Predictions of a model fitted to DFT for known or invented materials.

Formula	Symmetry	System	Theory	Result
HoWB4	Pbam	at 300 K	ML-r²SCAN	isotopically pure κph 39 W/(m K)
LaSbGa2O6	Imm2, orthorhombic	absolute temperature 300 K	ML-r²SCAN	isotopically pure κph 2.45 W/(m K)
BaIn2Te4	Cccm, orthorhombic	temperature: 300	ML-r2SCAN+rVV10	Tr(κL)/3 of the isotopically pure material at 300 K (BTE, r2SCAN functional) 1.44 W/(m K)
CaMnZnP2	P21/m, monoclinic	temperature: 300	ML-r²SCAN	Tr(κL)/3 of the isotopically pure material at 300 K (BTE, r2SCAN functional) 4.3 W/(m K)
CsCd2I5	P21/c, monoclinic	-	ML-r²SCAN	Tr(κL)/3 of the isotopically pure material at 300 K (BTE, r2SCAN functional) 0.240 W/(m K)
C24H26CuO4	P-1, triclinic	absolute temperature 300 K	ML-r²SCAN	isotopically pure κph 1.53 W/(m K)
CuP3O9	C2221, orthorhombic	absolute temperature 300 K	ML-r²SCAN	isotopically pure κph 2.64 W/(m K)
Sm2WN4	P-4c2, tetragonal	absolute temperature 300 K	ML-r²SCAN	isotopically pure κph 5.1 W/(m K)
La8HfZr3Se20	Pnma, orthorhombic	absolute temperature 300 K	ML-r²SCAN	isotopically pure κph 1.08 W/(m K)
BaP2	P21/m, monoclinic	temperature: 300	ML-r²SCAN	Tr(κL)/3 of the isotopically pure material at 300 K (BTE, r2SCAN functional) 1.32 W/(m K)
AgHg2GaTe4	I-42m	-	ML-r2SCAN+rVV10	Tr(κL)/3 of the isotopically pure material at 300 K (BTE, r2SCAN functional) 0.57 W/(m K)
Er2BiS4O12F	P2/c, monoclinic	temperature: 300	ML-r2SCAN+rVV10	Tr(κL)/3 of the isotopically pure material at 300 K (BTE, r2SCAN functional) 1.25 W/(m K)
Zn8Cd3Ga4HgSe16	I-42m, tetragonal	temperature: 300	ML-r2SCAN+rVV10	Tr(κL)/3 of the isotopically pure material at 300 K (BTE, r2SCAN functional) 2.42 W/(m K)
Y2Ag2Te3Se	Cm, monoclinic	absolute temperature 300 K	ML-r2SCAN+rVV10	isotopically pure κph 0.98 W/(m K)
RbVN2	Cmce, orthorhombic	-	ML-r²SCAN	Tr(κL)/3 of the isotopically pure material at 300 K (BTE, r2SCAN functional) 3.9 W/(m K)
Cu3SbS3	R3c, rhombohedral	absolute temperature 300 K	ML-r²SCAN	isotopically pure κph 0.96 W/(m K)